Estimated by a model fitted to DFT

surrogate r²SCAN+rVV10 predicts that Cmcm HfGe2(001) on I4/mmm WSi2(001) has an interface separation energy of 2.55 J m⁻². surrogate r²SCAN+rVV10 predicts that Pnma FeB(001) on Pnma Ru2Si(010) has an interface separation energy of 3.88 J m⁻².